Estimates, from a fitted model

For each compound: ML-estimated electron affinity [eV]; ML-estimated volume per atom [Å³]
Rb3YbF6: 1.93 20
N2O3Sm4: 2.24 16.1
GeCH5N2Cl3: 3.22 14.7
H6PtCI3N: 3.94 18.1
K0.2Na0.8Cl: 0.74 24
In0.1946Ga0.7784Te [Fm-3m]: 4.14 29
GaGe4S8: 4.06 23
Y2Se3 (yttrium(III) selenide): 3.37 28
K4Sr2Mg(SiN3)2: -0.35 16.5
Ge0.01Pt0.99O2: 6.84 10.8
P2S3: 3.58 23
Sr3.04Lu0.96Bi3: 2.79 35
RbGdHgSe3: 3.14 30
SnH5CCl2.4Br0.6N2: 3.44 15.8
Zn0.5Sn1.5N2: 4.19 14.0
HgH4C3IN3O: 3.27 14.4